Estimated by a model fitted to DFT

zircon-type HfSiO4, Mn diffusing interstitially, +2 charge state / ML-r²SCAN / migration barrier: 0.41 eV
zinc-blende GaSb, Hf diffusing interstitially, +1 charge state / ML-predicted HSE06 / migration barrier: 1.69 eV
monoclinic ZrO2, Zn diffusing interstitially, +2 charge state / ML-r²SCAN / migration barrier: 2.26 eV
3C-SiC, N diffusing interstitially, +2 charge state / ML-predicted r²SCAN / migration barrier: 2.46 eV
zinc-blende ZnS, Zr diffusing interstitially, +2 charge state / estimated r²SCAN / migration barrier: 1.3 eV
InGaZnO4 (P2/m), H migration by the interstitial mechanism, ordered crystalline, charge -1 / ML-predicted r²SCAN / migration barrier: 1.01 eV
tetragonal SnO, Zr diffusing interstitially, +3 charge state / ML-estimated r²SCAN / migration barrier: 1.07 eV
wurtzite ZnO, vacancy-mediated Br diffusion on the O sublattice, +1 charge state / ML-predicted r²SCAN / migration barrier: 2.56 eV
HfO2 (P21/c), As migration by the vacancy mechanism, monoclinic, on O's site, paired with a vacancy of O, charge +3 / ML-predicted HSE06 / migration barrier: 2.78 eV
rock-salt TaC, vacancy-mediated Au diffusion on the Ta sublattice / surrogate r²SCAN / migration barrier: 4.81 eV
diamond-cubic Ge, Mo diffusing interstitially, +2 charge state / ML-predicted r²SCAN / migration barrier: 1.03 eV
rhombohedral LiTaO3, Si diffusing interstitially, +4 charge state / ML-predicted r²SCAN / migration barrier: 2.1 eV